Estimated by a model fitted to DFT

- SiC (F-43m), vacancy-mediated As diffusion, 3C, on Si's site, paired with a vacancy of Si, charge +3: surrogate HSE06 migration barrier 6.92 eV